Ni5Ag8 (Pmmm, no. 47), Ag_Ni + Ni_Ag antisite pair, charge: 0
functional: ML-r2SCAN meta-GGA
E_f (close antisite pair): -0.16 eV

La3HfCl5 (P63/mcm, no. 193), Hf_La + La_Hf antisite pair, charge: 0
functional: ML-r2SCAN+rVV10
E_f (close antisite pair): 3.39 eV

potassium metaphosphate (KPO3) (R3c, no. 161), K_P + P_K antisite pair, charge: 0
functional: ML-r2SCAN meta-GGA
E_f (close antisite pair): 5.86 eV

Mg7SCl12 (R-3, no. 148), S_Mg + Mg_S antisite pair, charge: 0
functional: ML-r2SCAN meta-GGA
E_f (close antisite pair): 5.18 eV

YAg2GaS4 (P1, no. 1), Ag_Ga + Ga_Ag antisite pair, charge: 0
functional: ML-r2SCAN meta-GGA
E_f (close antisite pair): 1.18 eV

Ta2NbW5 (I4/mmm), Ta and Nb on each other's sites, charge: 0
functional: ML-r2SCAN meta-GGA
E_f (close antisite pair): -0.18 eV

Li8PNb7O24 (R3, no. 146), Nb_P + P_Nb antisite pair, charge: 0
functional: ML-r2SCAN meta-GGA
E_f (close antisite pair): 0.36 eV

Ba6HfO8 (Fm-3m, no. 225), Hf_Ba + Ba_Hf antisite pair, charge: 0
functional: ML-r2SCAN meta-GGA
E_f (close antisite pair): 2.51 eV